Task: estimate the ML-hybrid DFT (HSE06) result for KAuBr4 in P21/c.
Answer: estimated E_gap 2.13 eV

Q: What does ML-hybrid DFT (HSE06) give for YbMn2W6Ag11 in P2/c?
A: The estimated E_gap is 0.00 eV.

Q: What does ML-hybrid DFT (HSE06) give for Dy₆Cd₃Te₈Se₄ in P2₁ (remark: 4f levels left out)?
A: The estimated E_gap is 1.65 eV.

Q: What does ML-hybrid DFT (HSE06) give for CaThNb2O8 in C2?
A: The estimated E_gap is 5.32 eV.

Task: estimate the ML-DD-r2SCANH with spin-orbit coupling result for Cs2Ta2W9S22 in Amm2.
Answer: estimated E_gap 2.14 eV

Task: estimate the ML-hybrid DFT (HSE06) result for CsMgAsCl₆ in P312.
Answer: estimated E_gap 4.61 eV

Task: estimate the ML-hybrid DFT (HSE06) result for Rb₆Li₃MnCd₂Br₁₀F₅ in Cmc2₁.
Answer: estimated E_gap 4.20 eV

Q: What does ML-hybrid DFT (HSE06) give for Ca15Mn12ZnFe4Si2O36 in P-1?
A: The estimated E_gap is 2.72 eV.

Q: What does ML-hybrid DFT (HSE06) give for Na₄SnTe₄ in P2₁2₁2₁?
A: The estimated E_gap is 1.82 eV.

Task: estimate the ML-GW (G₀W₀@HSE06) result for C₂H₆CdO₆ in P2₁/c.
Answer: estimated E_gap 8.73 eV

Task: estimate the ML-hybrid DFT (HSE06) result for La2Se5O13 in P-4.
Answer: estimated E_gap 5.01 eV

Task: estimate the ML-hybrid DFT (HSE06) result for InSi in P4/nmm.
Answer: estimated E_gap 0.00 eV